Estimates, from a fitted model

It is well established that the ML-estimated longitudinal sound velocity of magnesium platinum oxide (Mg6PtO8) is 7.2 mm/μs.